Estimated by a model fitted to DFT

| crystal | theory | remark | work of separation per unit area [J/m2] |
|---|---|---|---|
| Pm-3m ZrRh3(111) on Fd-3m CoAl2O4(111) | ML-estimated r2SCAN+rVV10 | this method failed a lab check: work of separation | 2.33 |
| P6/mmm YGa2(11-20) on F-43m InAs(111)A | ML-estimated r2SCAN+rVV10 | this method failed a lab check: work of separation | 1.93 |